Machine-learning estimates, not calculations

beta-Ga2O3 (C2/m), S on the O site paired with a K interstitial by surrogate HSE06 -> association energy for S_O(0) + K_i(+1) → S_O–K_i(+1) 0.02 eV
zinc-blende ZnS, Ti_int in the +4 charge state by estimated r2SCAN -> migration enthalpy 1.88 eV